Estimates, from a fitted model

Columns: ML-estimated θ_D [K]; ML-estimated bulk modulus [GPa]; ML-estimated shear modulus μ [GPa]
Eu3PdFe, 152 32.8 14.3
KAlCdF6, 341 50 25.0
La0.6Pr0.6Sr2.7RuO7.31, 387 121 53
GdSeI, 156 25.9 14.0
CeNi7, 365 157 64
SmNaBi2 [P4/nmm], 161 42.1 20.1
HoCu3B2, 408 142 74
LaAl4As12, 307 59 35.6